## SrMg2Bi2 (P-3m1), Si on Mg's site
ML-r2SCAN+rVV10 with HSE06 band edges results
remark: further charges may be stable
donor level (+/0) above Ev: 0.5 eV

## orthorhombic magnesium selenate (MgSeO4) (Pnma, no. 62), copper on the magnesium site (Cu_Mg)
ML-HSE06 results
remark: further charges may be stable
donor level (+/0) above Ev: 0.5 eV

## rhombohedral copper(I) gallium oxide (CuGaO2) (R-3m, no. 166), chlorine on the oxygen site (Cl_O)
ML-HSE06 results
remark: further charges may be stable
donor level (+/0) above Ev: 2.3 eV

## rhombohedral magnesium titanium trioxide (MgTiO3) (R-3, no. 148), titanium-site vacancy (V_Ti)
ML-HSE06 results
remark: further charges may be stable
donor level (+/0) above Ev: 1.9 eV